Estimates for ideal, clean interfaces

crystal, functional, remark, interface separation energy [J/m²]
hexagonal Ru (10-10)/cubic LaPd3 (100) interface, ML-estimated r2SCAN+rVV10, -, 3.71
P6/mmm HfB2(10-11) on P63/mmc InGaO3(11-20), ML-estimated r2SCAN+rVV10, this method failed a lab check: work of separation, 2.23
orthorhombic Pd3Te2 (021)/cubic BAs (111)B interface, ML-estimated r2SCAN+rVV10, this method failed a lab check: work of separation, 1.95
cubic Cu (110)/orthorhombic PdSi (111) interface, ML-estimated r2SCAN+rVV10, -, 2.85
cubic Rh (111)/hexagonal CaAgAs (10-10) interface, ML-estimated r2SCAN+rVV10, this method failed a lab check: work of separation, 2.89
Im-3m Mo(100) on I41/amd GdVO4(100), ML-estimated r2SCAN+rVV10, this method failed a lab check: work of separation, 1.9
monoclinic ScAl3N4 (010) [wurtzite (11-20)]/rhombohedral Ba3P2O8 (0001) interface, ML-estimated r2SCAN+rVV10, -, 0.76
cubic HfW2 (100)/cubic GaN (110) interface, ML-estimated r2SCAN+rVV10, this method failed a lab check: work of separation, 3.42
cubic MgAg (100)/hexagonal MgB2 (10-11) interface, ML-estimated r2SCAN+rVV10, -, 1.75
R-3m B13C2(01-15) on P4/nmm PbClF(001), ML-estimated r2SCAN+rVV10, this method failed a lab check: work of separation, 0.85
trigonal HfS2 (0001)/tetragonal YVO4 (100) interface, ML-estimated r2SCAN+rVV10, -, 0.34
orthorhombic RuB2 (001)/cubic DyH2 (111) interface, ML-estimated r2SCAN+rVV10, -, 2.72
P63/mmc Mg(10-11) on I4/mmm In(110), ML-estimated r2SCAN+rVV10, -, 1.26
P63/mmc Ru(10-10) on Pna21 BiInO3(110), ML-estimated r2SCAN+rVV10, this method failed a lab check: work of separation, 1.74
R-3c Ga2O3(0001) on P41212 TeO2(101), ML-estimated r2SCAN+rVV10, -, 1.16
Pm-3n Nb3Au(110) on Fm-3m Fe3Al(110), ML-estimated r2SCAN+rVV10, -, 4.48